These calculated values have been blurred a little, so none is exact.

For a system consisting of diffusion of the Zn_La-V_La complex in lanthanum(III) oxide (P-3m1, hexagonal, 4- charge state) (remark: The guest and the vacancy have formal charges of one sign, so they may repel, and be kept together only by the definition), the approximate r2SCAN meta-GGA migration barrier in the (0 0 1) plane is about 1.6 eV.
At the approximate r2SCAN meta-GGA level, the three-dimensional migration energy for diffusion of interstitial B in zinc(II) selenide (F-43m, zinc-blende, 3+ charge state) is 1.2 eV.
[approximate HSE06 hybrid DFT] The three-dimensional migration energy for diffusion of interstitial Cr in carbon (Fd-3m, diamond-cubic, neutral charge state) (remark: At the highest saddle the closed shell isn't the lowest electronic state) is about 2.8 eV.
Evaluating the three-dimensional migration energy for diffusion of interstitial vanadium in aluminium arsenide (F-43m, zinc-blende, neutral charge state, unpaired electrons: 5) with approximate r2SCAN meta-GGA gives 1.5 eV.
When diffusion of interstitial Li in hafnium dioxide (P2_1/c, monoclinic, 1+ charge state) is treated with approximate HSE06 hybrid DFT, the migration barrier in the (1 0 0) plane is about 1.0 eV.
Our approximate r2SCAN meta-GGA estimate of the three-dimensional migration energy for diffusion of interstitial Ni in strontium titanium oxide (I4/mcm, tetragonal, 2+ charge state) (remark: At the highest saddle the closed shell isn't the lowest electronic state; If the spin changes on the way, to 2 unpaired electrons, the barrier in r2SCAN could be as low as 1.77 eV; If the spin changes on the way, to 2 unpaired electrons, the barrier in HSE06 could be as low as 1.78 eV) is 3.43 eV.
Approximate HSE06 hybrid DFT predicts the three-dimensional migration energy for diffusion of interstitial Ni in yttrium aluminum garnet (Ia-3d, garnet, neutral charge state) to be 0.57 eV.
Result for La migration by the interstitial mechanism in SiGe (F-43m, ordered zinc-blende, charge +3) (remark: In r2SCAN, at the highest saddle, a mostly empty level lies below the host's valence edge, so the defect may not quite hold this charge there; At the highest saddle the closed shell isn't the lowest electronic state), approximate r2SCAN meta-GGA level, three-dimensional migration energy: 1.0 eV.
For diffusion of interstitial Na in yttrium aluminum garnet (Ia-3d, garnet, 1+ charge state), the energy barrier for migration along [1 -1 1] at the approximate r2SCAN meta-GGA level of theory is about 0.35 eV.
The value we adopt for the approximate HSE06 hybrid DFT three-dimensional migration energy of diffusion of the Fe_Al-V_Al complex in aluminium oxide (R-3c, corundum, 3- charge state, unpaired electrons: 5) (remark: 1 of the search's elastic bands or relaxations gave no result, which could hide a lower path) is 2.40 eV.
According to approximate r2SCAN meta-GGA, the three-dimensional migration energy for diffusion of interstitial H in boron nitride (F-43m, zinc-blende, 1- charge state) equals 1.3 eV.
In approximate HSE06 hybrid DFT, the three-dimensional migration energy associated with Ca migration by the vacancy mechanism in InP (F-43m, zinc-blende, on In's site, paired with a vacancy of In, charge -4) (remark: The guest and the vacancy have formal charges of one sign, so they may repel, and be kept together only by the definition) is 1.6 eV.
For a system consisting of diffusion of the W_Al-V_Al complex in aluminium (Fm-3m, fcc), the approximate r2SCAN meta-GGA three-dimensional migration energy is about 3.16 eV.
The approximate HSE06 hybrid DFT three-dimensional migration energy for W migration by the interstitial mechanism in BN (F-43m, zinc-blende, charge +2) is 1.45 eV.
What does approximate HSE06 hybrid DFT give for the migration barrier in the (0 0 1) plane of S migration by the vacancy mechanism in GaN (P63mc, wurtzite, on N's site, paired with a vacancy of N, charge +2) (remark: The guest and the vacancy have formal charges of one sign, so they may repel, and be kept together only by the definition)? about 3.88 eV.
